Estimates for ideal, clean interfaces

Formula; Functional; Work of separation [J/m²]
cubic SrF2 (110)/hexagonal InGaO3 (0001); ML-estimated r2SCAN+rVV10; 1.1